Machine-learning estimates, not calculations

## orthorhombic YGe(010) with a tetragonal NbAs(103) overlayer
estimated r²SCAN+rVV10 results
ideal work of separation: 1.91 J m⁻²

## CaCu5-type YCo5(11-21) with a hexagonal Nb4AlC3(0001) overlayer
estimated r²SCAN+rVV10 results
ideal work of separation: 4.28 J m⁻²

## cubic KCl(100) with a cubic Mo3Si(100) overlayer
estimated r²SCAN+rVV10 results
remark: this method failed a lab check: work of separation
ideal work of separation: 0.6 J m⁻²

## pyrite-type PtAs2(110) with a bcc V(110) overlayer
estimated r²SCAN+rVV10 results
remark: this method failed a lab check: work of separation
ideal work of separation: 3.99 J m⁻²

## Im-3m Na(110) on I-42m V3S(100)
estimated r²SCAN+rVV10 results
ideal work of separation: 1.21 J m⁻²

## orthorhombic BaPd(010) with a fcc Pt(110) overlayer
estimated r²SCAN+rVV10 results
ideal work of separation: 2.47 J m⁻²

## tetragonal Nb5Si3(110) with a cubic VH2(111) overlayer
estimated r²SCAN+rVV10 results
ideal work of separation: 3.24 J m⁻²

## rhombohedral NaRhO2(10-14) with a tetragonal Ta2Si(101) overlayer
estimated r²SCAN+rVV10 results
remark: this method failed a lab check: work of separation
ideal work of separation: 3.02 J m⁻²

## Fm-3m Co2MnAl(110) on Pmmn CuTe(001)
estimated r²SCAN+rVV10 results
ideal work of separation: 1.23 J m⁻²

## monoclinic Bi2O3(010) with a tetragonal W2B(101) overlayer
estimated r²SCAN+rVV10 results
remark: this method failed a lab check: work of separation
ideal work of separation: 1.59 J m⁻²

## orthorhombic MgTi2O5(110) with an orthorhombic HfSi(210) overlayer
estimated r²SCAN+rVV10 results
remark: this method failed a lab check: work of separation
ideal work of separation: 1.32 J m⁻²

## Pnma Ca2Ge(100) on Fm-3m SrTe(100)
estimated r²SCAN+rVV10 results
ideal work of separation: 0.74 J m⁻²

## Fm-3m YB12(100) on Pnma NiGe(001)
estimated r²SCAN+rVV10 results
ideal work of separation: 2.54 J m⁻²

## L12 Ni3Si(110) with a cubic LuPd(110) overlayer
estimated r²SCAN+rVV10 results
ideal work of separation: 4.38 J m⁻²

## cubic FeCo(110) with a hexagonal MgB2(10-10) overlayer
estimated r²SCAN+rVV10 results
ideal work of separation: 4.61 J m⁻²

## trigonal AgScSe2(10-10) with a tetragonal BiOCl(001) overlayer
estimated r²SCAN+rVV10 results
ideal work of separation: 0.35 J m⁻²